Rough figures, taken from calculations and perturbed at random.

With exchange and correlation described by approximate r²SCAN, the transition level above valence band (0/-1) for the complex formed by a carbon substitutional on sulfur and a chlorine substitutional on sulfur (CS–ClS) in molybdenite (MoS2) (P63/mmc, hexagonal) is about 0.53 eV.
The predicted transition level above valence band (+1/-1) for the complex formed by a fluorine substitutional on oxygen and an oxygen vacancy (FO–VO) in sinoite (Si2N2O), using approximate PBE0, is 4.48 eV.
Going by approximate r²SCAN, the transition level above valence band (0/-1) for Al on Ga's site next to Ca on Ga's site in wurtzite GaN (P63mc) should be about -0.15 eV.
We consider the complex formed by an arsenic antisite on the gallium site and a silicon substitutional on gallium (AsGa–SiGa) in zinc-blende GaAs (F-43m, cubic), for which the approximate r²SCAN transition level above valence band (+2/+1) is 0.2 eV.
Method: approximate HSE06; property: transition level above valence band (+1/0); structure: the complex formed by a fluorine substitutional on oxygen and a zirconium vacancy (FO–VZr) in HfZrO4 (Pc, monoclinic, compositionally ordered alloy) (remark: F_O–v_Zr(+1) can rearrange into a lower defect; the host may rearrange around F_O–v_Zr(+1); the host may rearrange around F_O–v_Zr(0); F_O–v_Zr can rearrange into a lower defect); value: 1.1 eV.
In this work, the transition level above valence band (+3/+2) for the complex formed by an aluminum substitutional on zirconium and a nitrogen substitutional on oxygen (AlZr–NO) in baddeleyite (ZrO2) at the approximate HSE06 level is about 1.75 eV.
In approximate HSE06, the transition level above valence band (+1/-1) associated with the complex formed by a fluorine interstitial and an oxygen interstitial (F_i–O_i) in diamond-cubic Ge (Fd-3m, cubic) is 0.24 eV.
Approximate r²SCAN puts the transition level above valence band (-1/-2) for the complex formed by an arsenic substitutional on nitrogen and a gallium vacancy (AsN–VGa) in wurtzite GaN (remark: As_N–v_Ga can rearrange into a lower defect) at 2.0 eV.
If approximate HSE06 is used for the complex formed by a phosphorus substitutional on silicon and a titanium substitutional on silicon (PSi–TiSi) in β-Si3N4 (P63/m, hexagonal) (remark: some electrons of P_Si–Ti_Si(-3) may be the host's own; some electrons of P_Si–Ti_Si(-4) may be the host's own; P_Si–Ti_Si(-4) may not be converged), the resulting transition level above valence band (-3/-4) is 5.08 eV.
Applied to the complex formed by a substitutional sulfur dopant and a vacancy (SC–VC) in diamond (C), approximate r²SCAN gives the transition level above valence band (0/-1) as about 3.21 eV.
